# ML estimates (not first-principles results)

When a neutral O vacancy in Ni4Tl4Ti7TaO24 in R3 (O-rich) is calculated with ML-r2SCAN, the defect formation energy is 0.54 eV.

We ran ML-r2SCAN on a neutral Zn vacancy in ZnGeSb2 in I-42d (Zn-rich) and found that its defect formation energy is 1.19 eV.

We ran ML-r²SCAN+rVV10 on the point defect V_Te^{0} in Ag2CdGeTe4 in I-4, tetragonal (Te-rich chemical potentials) and found that its defect formation energy is 1.71 eV.

We ran ML-r2SCAN on a neutral Sc vacancy in Sc2GeO5 in C2/c (Sc-rich) and found that its defect formation energy is 14.35 eV.

When the point defect V_Pd^{0} in Pd2CuZn3 in P63mc, hexagonal (Pd-rich chemical potentials) is calculated with ML-r2SCAN, the defect formation energy is 1.31 eV.

We ran ML-r2SCAN on a neutral N vacancy in Sr2RuAgN in P4/mmm (N-rich) and found that its defect formation energy is 3.46 eV.

When the point defect V_Cr^{0} in CrPt3 in Pm-3m, cubic (Cr-rich chemical potentials) is calculated with ML-r2SCAN, the defect formation energy is 1.82 eV.

We ran ML-r2SCAN on the point defect V_Bi^{0} in Na3Ta2Bi3 in Cmcm, orthorhombic (Bi-rich chemical potentials) and found that its defect formation energy is 2.25 eV.

We ran ML-r2SCAN on the point defect V_Te^{0} in CaSc2SiTe2S2 in C2, monoclinic (Te-rich chemical potentials) and found that its defect formation energy is 2.76 eV.

When the point defect V_Sr^{0} in BaSr3Ac3YAu4 in Pmmn, orthorhombic (Sr-rich chemical potentials) is calculated with ML-r2SCAN, the defect formation energy is 1.33 eV.

We ran ML-r2SCAN on the point defect V_N^{0} in Li2CaTi2N4 in R-3m, rhombohedral (N-rich chemical potentials) and found that its defect formation energy is 2.80 eV.

We ran ML-r2SCAN on a neutral O vacancy in NaScO2 in I41/amd (O-rich) and found that its defect formation energy is 7.06 eV.